Learned estimates of DFT results for possibly hypothetical materials (not first-principles results)

Calculations on VSi3 (space group P21/m) with ML-r2SCAN yield a solar-weighted absorptance of an optically thick sample of 49 %. Calculations on Al2SnSb (space group I-42d) with ML-r2SCAN+rVV10 yield a solar-weighted absorptance of an optically thick sample of 59 %. Calculations on BiCuRuO5 (space group C2/c) with ML-r2SCAN yield a solar-weighted absorptance of an optically thick sample of 65 %. With ML-r2SCAN, we obtain for Mn4InBN12 (space group P4/mmm) a solar-weighted absorptance of an optically thick sample of 60 %. With ML-r2SCAN, we obtain for Zr2CAs (space group R-3m) a solar-weighted absorptance of an optically thick sample of 53 %. With ML-r2SCAN, we obtain for ScPd5As (space group P4/mmm) a solar-weighted absorptance of an optically thick sample of 42 %. Calculations on SrCa2Zn2 (space group Cmmm) with ML-r2SCAN yield a solar-weighted absorptance of an optically thick sample of 28 %. Calculations on Ca3Ir2P4 (space group P-6m2) with ML-r2SCAN yield a solar-weighted absorptance of an optically thick sample of 53 %. With ML-r2SCAN, we obtain for TiNiRuAu (space group Pmmm) a solar-weighted absorptance of an optically thick sample of 37 %. Calculations on Ba4Al3Zn2Au3 (space group Cmm2) with ML-r2SCAN yield a solar-weighted absorptance of an optically thick sample of 43 %. Calculations on Nb5Fe24Re34Mo2 (space group F-43m) with ML-r2SCAN yield a solar-weighted absorptance of an optically thick sample of 34 %. With ML-r2SCAN, we obtain for Ti2NbSi (space group F-43m) a solar-weighted absorptance of an optically thick sample of 43 %. With ML-r2SCAN, we obtain for Hf2Mn2AgGe2 (space group C2/c) a solar-weighted absorptance of an optically thick sample of 47 %. With ML-r2SCAN, we obtain for Pt2IrAl (space group Fmmm) a solar-weighted absorptance of an optically thick sample of 39 %. With ML-r2SCAN+rVV10, we obtain for Pd2PtTe6 (space group P-31m) a solar-weighted absorptance of an optically thick sample of 30 %. Calculations on LiYbAs (space group Pnma) with ML-r2SCAN yield a solar-weighted absorptance of an optically thick sample of 70 %. With ML-r2SCAN, we obtain for La3Mg7Zn4 (space group C2/m) a solar-weighted absorptance of an optically thick sample of 33 %. With ML-r2SCAN, we obtain for TaZn14Sb (space group P4/mmm) a solar-weighted absorptance of an optically thick sample of 27 %. With ML-r2SCAN+rVV10, we obtain for La2YS4 (space group I41/amd) a solar-weighted absorptance of an optically thick sample of 75 %. Calculations on Ag9Sn2Te (space group P4/mmm) with ML-r2SCAN yield a solar-weighted absorptance of an optically thick sample of 27 %. With ML-r2SCAN, we obtain for Ni4Cu5Ag (space group P4/mmm) a solar-weighted absorptance of an optically thick sample of 31 %. Calculations on CaRe3N (space group Pm-3m) with ML-r2SCAN yield a solar-weighted absorptance of an optically thick sample of 40 %. Calculations on YHfFe2 (space group P4/mmm) with ML-r2SCAN yield a solar-weighted absorptance of an optically thick sample of 44 %. Calculations on Sc3Al2Zr (space group P6/mmm) with ML-r2SCAN yield a solar-weighted absorptance of an optically thick sample of 45 %. With ML-r2SCAN, we obtain for Pd5Pt6In (space group Immm) a solar-weighted absorptance of an optically thick sample of 25 %. With ML-r2SCAN, we obtain for ZrMn2Rh (space group Immm) a solar-weighted absorptance of an optically thick sample of 43 %. Calculations on LaScS2 (space group R3m) with ML-r2SCAN yield a solar-weighted absorptance of an optically thick sample of 47 %. With ML-r2SCAN, we obtain for SiGa4Al (space group I4/mcm) a solar-weighted absorptance of an optically thick sample of 22 %. With ML-r2SCAN, we obtain for Zr4N5 (space group C2/m) a solar-weighted absorptance of an optically thick sample of 67 %. Calculations on Yb2Cu3InGe4 (space group P-4m2) with ML-r2SCAN yield a solar-weighted absorptance of an optically thick sample of 44 %. With ML-r2SCAN, we obtain for NdZrZn4Au4 (space group C2/m) a solar-weighted absorptance of an optically thick sample of 38 %. With ML-r2SCAN, we obtain for Zr2GaN (space group Cmcm) a solar-weighted absorptance of an optically thick sample of 44 %.